Machine-learning estimates for possibly hypothetical materials

[ML-DFT-r2SCAN] SmPtF7 in P21/c, (010) surface (remark: 4f levels left out): valence band maximum below the vacuum level = 8.68 eV
[ML-DFT-r2SCAN] BaLaMgAsO6 in F-43m: formation enthalpy = -2.76 eV per atom